Learned estimates of DFT results for possibly hypothetical materials (not first-principles results)

ML-r²SCAN gives Li2LaIO6 [R-3] a zero point energy of 69.1 meV/atom.

ML-r²SCAN predicts that ZnZr8N4 [I4/m, no. 87] has a zero point energy of 49.5 meV/atom.

ML-r2SCAN+rVV10 predicts that Ba6P3N [R-3] has a zero point energy of 23.6 meV/atom.

ML-r²SCAN predicts that LaMg2Co [Cmcm, no. 63] has a zero point energy of 28.5 meV/atom.

ML-r²SCAN gives LaScN2 [R-3m, no. 166] a zero point energy of 50.6 meV/atom.

ML-r²SCAN gives Sn4Se4S [P3m1, no. 156] a zero point energy of 21.1 meV/atom.

ML-r²SCAN gives AgAuF4 [I4/mcm, no. 140] a zero point energy of 42.6 meV/atom.

ML-r2SCAN+rVV10 gives Gd4OsBr4 [C2/c, no. 15] a zero point energy of 20.2 meV/atom.

ML-r²SCAN predicts that MgWF6 [R-3] has a zero point energy of 52.8 meV/atom.

ML-r²SCAN predicts that ZnBeO2 [Pna21] has a zero point energy of 86 meV/atom.

ML-r²SCAN predicts that Hf4BeSiS2N6 [P21, no. 4] has a zero point energy of 74.2 meV/atom.

ML-r²SCAN gives GdF3 [P-3c1, no. 165] a zero point energy of 46.7 meV/atom.

ML-r²SCAN predicts that SrRhAsO6 [P312, no. 149] has a zero point energy of 70.6 meV/atom.

ML-r²SCAN predicts that Nb6Pt23 [Fm-3m] has a zero point energy of 23.3 meV/atom.

ML-r2SCAN+U gives Lu3FeO6 [Cmc21, no. 36] a zero point energy of 60.7 meV/atom.

ML-r²SCAN gives Ba2BN2Br [R-3m, no. 166] a zero point energy of 60.5 meV/atom.

ML-r²SCAN gives Mg4FePdSb2 [P-6m2] a zero point energy of 30.3 meV/atom.

ML-r²SCAN predicts that Zn3P6O6N8 [F-43m, no. 216] has a zero point energy of 105 meV/atom.

ML-r²SCAN predicts that Mg4NF5 [Immm, no. 71] has a zero point energy of 62.3 meV/atom.

ML-r²SCAN predicts that Cs2Mo3O9(CO3) [P63, no. 173] has a zero point energy of 78 meV/atom.

ML-r2SCAN+rVV10 predicts that LaAl2Sb3 [Cc, no. 9] has a zero point energy of 28.8 meV/atom.

ML-r²SCAN predicts that BAlO3 [Pcca, no. 54] has a zero point energy of 114 meV/atom.

ML-r²SCAN gives Ba2GeO2S2 [P21/m, no. 11] a zero point energy of 43.4 meV/atom.

ML-r²SCAN gives C16H22CdN4O8 [P-1, no. 2] a zero point energy of 209 meV/atom.